{"compound": "orthorhombic Sn9Os3Nd2Sr(301) surface", "space_group": "Fmm2, orthorhombic", "method": "ML-r²SCAN", "surface energy [J m-2]": 0.99}
{"compound": "monoclinic AgYSr2Se4(110) surface", "space_group": "P2/m, monoclinic", "method": "ML-r²SCAN+rVV10", "surface energy [J m-2]": 0.64}
{"compound": "tetragonal Be2Gd2GeO7(201) surface", "space_group": "P-42_1m, tetragonal", "method": "ML-r²SCAN", "surface energy [J m-2]": 1.32}
{"compound": "Sc4CS2", "space_group": "I4/mmm", "system": "(107) surface", "method": "ML-r²SCAN+rVV10", "surface energy [J m-2]": 1.13}